Learned estimates of DFT results for possibly hypothetical materials

Ra5TiO4(BO3)2 (#26) by ML-r2SCAN with spin–orbit coupling -> E_g (r2SCAN+SOC) 3.49 eV
Sr2GeSe4 (Ama2) by ML-r2SCAN with spin–orbit coupling -> E_g (r2SCAN+SOC) 2.16 eV
Sr4Li3Pa2Tl3S12 (C2/m) by ML-r2SCAN with spin–orbit coupling -> E_g (r2SCAN+SOC) 1.54 eV
BaBr4 (#2) by ML-r2SCAN with spin–orbit coupling -> E_g (r2SCAN+SOC) 2.10 eV
CdGa2Se2S2 (#5) by ML-r2SCAN with spin–orbit coupling -> E_g (r2SCAN+SOC) 2.12 eV
Cu(H2)(SeH) (Pmc21) by ML-r2SCAN with spin–orbit coupling -> E_g (r2SCAN+SOC) 1.84 eV
MgKPO4 (#63) by ML-r2SCAN with spin–orbit coupling -> E_g (r2SCAN+SOC) 5.73 eV
Sn2Sb2O7 (#44) by ML-r2SCAN with spin–orbit coupling -> E_g (r2SCAN+SOC) 1.91 eV
Na3TaNb2O6 (#187) by ML-r2SCAN with spin–orbit coupling -> E_g (r2SCAN+SOC) 1.58 eV
K2Pd2Se5 (#15) by ML-r2SCAN with spin–orbit coupling -> E_g (r2SCAN+SOC) 0.70 eV
WCu2P12 (#15) by ML-r2SCAN with spin–orbit coupling -> E_g (r2SCAN+SOC) 0.31 eV
InI3 (R-3) by ML-r2SCAN with spin–orbit coupling -> E_g (r2SCAN+SOC) 1.85 eV
BGSe (#7) by ML-r2SCAN with spin–orbit coupling -> E_g (r2SCAN+SOC) 2.12 eV
C15Na14Br2N2O2 (P-1) by ML-r2SCAN with spin–orbit coupling -> E_g (r2SCAN+SOC) 1.86 eV
RaSr5O6 (#12) by ML-r2SCAN with spin–orbit coupling -> E_g (r2SCAN+SOC) 3.32 eV
Y2HfS5 (Pnma) by ML-r2SCAN with spin–orbit coupling -> E_g (r2SCAN+SOC) 1.57 eV
K2Li6Mg5Be15As16 (#2) by ML-r2SCAN with spin–orbit coupling -> E_g (r2SCAN+SOC) 1.22 eV
C12H8N6 (P21/c) by ML-r2SCAN with spin–orbit coupling -> E_g (r2SCAN+SOC) 2.45 eV
In3Ga9O17 (#194) by ML-r2SCAN with spin–orbit coupling -> E_g (r2SCAN+SOC) 1.98 eV
Cs2SnPo14 (P21/c) by ML-r2SCAN with spin–orbit coupling -> E_g (r2SCAN+SOC) 0.16 eV
Ca10YbGe2Br26 (#12) by ML-r2SCAN with spin–orbit coupling -> E_g (r2SCAN+SOC) 0.51 eV
Rb3NpTl4Au3Se13 (#2) by ML-r2SCAN with spin–orbit coupling -> E_g (r2SCAN+SOC) 0.56 eV
CsPaI6 (#12) by ML-r2SCAN with spin–orbit coupling -> E_g (r2SCAN+SOC) 1.23 eV
Ag2Bi2TiS6 (P-31m) by ML-r2SCAN with spin–orbit coupling -> E_g (r2SCAN+SOC) 0.51 eV
GaAs3O9 (#9) by ML-r2SCAN with spin–orbit coupling -> E_g (r2SCAN+SOC) 3.46 eV
C6H2O2Cl4 (#14) by ML-r2SCAN with spin–orbit coupling -> E_g (r2SCAN+SOC) 3.17 eV
La2H4S (#166) by ML-r2SCAN with spin–orbit coupling -> E_g (r2SCAN+SOC) 2.43 eV
Cu2CdO4 (#88) by ML-r2SCAN with spin–orbit coupling -> E_g (r2SCAN+SOC) 0.74 eV
Se17H19MnO2 (#2) by ML-r2SCAN with spin–orbit coupling -> E_g (r2SCAN+SOC) 0.49 eV
rubidium thiocyanate (#62) by ML-r2SCAN with spin–orbit coupling -> E_g (r2SCAN+SOC) 4.79 eV
YO(BrO3) (#39) by ML-r2SCAN with spin–orbit coupling -> E_g (r2SCAN+SOC) 3.57 eV
KYSiSe4 (#4) by ML-r2SCAN with spin–orbit coupling -> E_g (r2SCAN+SOC) 2.58 eV